Surrogate-model predictions for known or invented materials (not calculations)

When amorphous Si53Pr40La7 oxide is calculated with ML-HSE06 hybrid DFT (remark: a learned potential made the glass), the estimated bandgap with tail states is 5.67 eV. We ran ML-HSE06 hybrid DFT on amorphous tellurium-sulfur (17 at.% Te and 83 at.% S) (remark: a learned potential made the glass) and found that its estimated Eg excluding tail states is 2.33 eV. When amorphous GaScTaOx (Ga:Sc:Ta = 65:25:10) is calculated with ML-HSE06 hybrid DFT (remark: a learned potential made the glass), the estimated bandgap with tail states is 4.61 eV. We ran ML-HSE06 hybrid DFT on amorphous Sr51Si22La22Mg5 oxide (remark: a learned potential made the glass) and found that its estimated bandgap with tail states is 4.73 eV. We ran ML-r2SCAN meta-GGA on a-La₁₄.₁Si₁₃Ti₅.₉Sr₄.₁O₆₃ (remark: a learned potential made the glass) and found that its estimated bandgap with tail states is 3.69 eV. We ran ML-r2SCAN+D3 on a-SbSe₉ (remark: a learned potential made the glass) and found that its estimated Eg excluding tail states is 1.37 eV. When a-Ti₁₅.₆Si₁₁.₁Al₈O₆₅.₃ is calculated with ML-HSE06 hybrid DFT (remark: a learned potential made the glass), the estimated bandgap with tail states is 4.26 eV. We ran ML-HSE06 hybrid DFT on amorphous silicon-arsenic-antimony-tellurium-selenium (23 at.% Si, 9 at.% As, 11 at.% Sb, 30 at.% Te and 27 at.% Se) (remark: a learned potential made the glass) and found that its estimated Eg excluding tail states is 1.96 eV. When amorphous As12Ga10Ge12Se42Te24 is calculated with ML-HSE06 hybrid DFT (remark: a learned potential made the glass), the estimated Eg excluding tail states is 1.77 eV. When amorphous germanium-silicon-arsenic-selenium (4 at.% Ge, 9 at.% Si, 29 at.% As and 58 at.% Se) is calculated with ML-HSE06 hybrid DFT (remark: a learned potential made the glass), the estimated Eg excluding tail states is 2.38 eV. When a-Si₁₅.₉Ti₁₄.₆Sc₃.₄O₆₆.₁ is calculated with ML-r2SCAN meta-GGA (remark: a learned potential made the glass), the estimated bandgap with tail states is 3.15 eV. We ran ML-r2SCAN meta-GGA on amorphous Ti70Se30 oxide (remark: a learned potential made the glass) and found that its estimated bandgap with tail states is 2.65 eV. When amorphous Si60Al22Ti12Hf6 oxide is calculated with ML-r2SCAN meta-GGA (remark: a learned potential made the glass), the estimated bandgap with tail states is 3.22 eV. We ran ML-r2SCAN+D3 on amorphous germanium-selenium-sulfur (40 at.% Ge, 18 at.% Se and 42 at.% S) (remark: a learned potential made the glass) and found that its estimated Eg excluding tail states is 1.92 eV. We ran ML-HSE06 hybrid DFT on amorphous Al65Si19Mg16 oxide (remark: a learned potential made the glass) and found that its estimated bandgap with tail states is 5.22 eV. We ran ML-r2SCAN meta-GGA on a-Si₂₃.₉Y₁₁.₃O₆₄.₈ (remark: a learned potential made the glass) and found that its estimated bandgap with tail states is 4.73 eV. When amorphous Al59Y23As18 oxide is calculated with ML-r2SCAN meta-GGA (remark: a learned potential made the glass), the estimated bandgap with tail states is 3.96 eV. We ran ML-r2SCAN meta-GGA on a-Y₃₄.₁Al₃.₇Mg₂.₈O₅₉.₄ (remark: a learned potential made the glass) and found that its estimated bandgap with tail states is 3.95 eV. When amorphous Al47Ge39Ta14 oxide is calculated with ML-r2SCAN meta-GGA (remark: a learned potential made the glass), the estimated bandgap with tail states is 3.82 eV. When amorphous germanium-silicon-selenium-sulfur (26 at.% Ge, 20 at.% Si, 7 at.% Se and 47 at.% S) is calculated with ML-HSE06 hybrid DFT (remark: a learned potential made the glass), the estimated Eg excluding tail states is 2.49 eV. We ran ML-r2SCAN+D3 on amorphous arsenic-antimony-selenium (39 at.% As, 15 at.% Sb and 46 at.% Se) (remark: a learned potential made the glass) and found that its estimated Eg excluding tail states is 1.50 eV. When amorphous germanium-arsenic-sulfur (10 at.% Ge, 16 at.% As and 74 at.% S) is calculated with ML-r2SCAN+D3 (remark: a learned potential made the glass), the estimated Eg excluding tail states is 2.31 eV. We ran ML-r2SCAN meta-GGA on a-La₁₅.₆Al₁₅.₂Si₅.₁Y₃.₁O₆₁ (remark: a learned potential made the glass) and found that its estimated bandgap with tail states is 4.25 eV. We ran ML-r2SCAN meta-GGA on a-Al₃₁.₈Mg₇.₈Si₁.₆O₅₈.₈ (remark: a learned potential made the glass) and found that its estimated bandgap with tail states is 3.95 eV. We ran ML-r2SCAN meta-GGA on a-Mg₁₂.₂Ta₁₁.₁Al₈.₉Si₄.₈O₆₃ (remark: a learned potential made the glass) and found that its estimated bandgap with tail states is 3.99 eV. When amorphous germanium-antimony-tellurium (29 at.% Ge, 14 at.% Sb and 57 at.% Te) is calculated with ML-HSE06 hybrid DFT (remark: a learned potential made the glass), the estimated Eg excluding tail states is 1.20 eV. When amorphous arsenic-tellurium-selenium (59 at.% As, 37 at.% Te and 4 at.% Se) is calculated with ML-HSE06 hybrid DFT (remark: a learned potential made the glass), the estimated Eg excluding tail states is 1.43 eV. When amorphous Si31As12Te57 is calculated with ML-r2SCAN+D3 (remark: a learned potential made the glass), the estimated Eg excluding tail states is 1.31 eV. We ran ML-HSE06 hybrid DFT on amorphous gallium-antimony-selenium (11 at.% Ga, 50 at.% Sb and 39 at.% Se) (remark: a learned potential made the glass) and found that its estimated Eg excluding tail states is 1.45 eV. When amorphous La41Si31Ta28 oxide is calculated with ML-r2SCAN meta-GGA (remark: a learned potential made the glass), the estimated bandgap with tail states is 4.18 eV. When amorphous germanium-silicon-selenium-oxygen (34 at.% Ge, 17 at.% Si, 41 at.% Se and 8 at.% O) is calculated with ML-HSE06 hybrid DFT (remark: a learned potential made the glass), the estimated Eg excluding tail states is 2.01 eV. We ran ML-r2SCAN+D3 on amorphous germanium-silicon-selenium-sulfur (14 at.% Ge, 19 at.% Si, 36 at.% Se and 31 at.% S) (remark: a learned potential made the glass) and found that its estimated Eg excluding tail states is 2.23 eV.